Surrogate-model predictions

surrogate r2SCAN+rVV10 run on film of PtP2(110) (Pa-3) on SiGe(110) (F-43m) finished: work of separation W_sep = 2.53 J/m²